Surrogate-model predictions

## I41/amd Mo2N(001) on Pmmn Cu3Ge(001)
ML-r2SCAN+rVV10 results
work of separation: 2.63 J/m²

## MoC(10-10) [P-6m2] on CaSnO3(0001) [R-3]
ML-r2SCAN+rVV10 results
remark: this method failed a lab check: work of separation
work of separation: 0.69 J/m²